Crystal & Space group & Method & Remark & Result \\
\hline
triclinic Tl$_5$AsSe$_4$ & P1 & ML-r2SCAN+rVV10 & - & modulus of rigidity 8.3 GPa \\
monoclinic Nb$_4$P$_3$N & C2/m & ML-r2SCAN+rVV10 & - & formation energy per atom -1.06 eV atom⁻¹ \\
CuAu (101) on a NaTaO$_3$ (120) substrate & - & ML-r2SCAN+rVV10 & this method failed a lab check & work of separation W$_{sep}$ 0.59 J/m² \\
amorphous Al87Ba13 oxide & - & ML-r2SCAN meta-GGA & a learned potential made the glass & low-frequency dielectric constant 9.1 \\